Estimates, from a fitted model

Columns: ML-estimated elastic constant C11 [GPa]; ML-estimated fusion temperature [K]
cubic MoTiV (Im-3m, #229): 251, 2000
TaN0.174C0.696: 648, 3500
Lu0.6Y0.4Ni2B2C: 293, 2000
Pb2.81Al0.19O4: 69, 1000
Ca2.99Mg0.01Fe1.96Ga0.04Si3O12: 284, 1800
Mo3Sb5.9Te1.1: 180, 1500
cobalt monochloride: 70, 870
cubic Mg3Co2 (Ia-3, #206): 118, 1000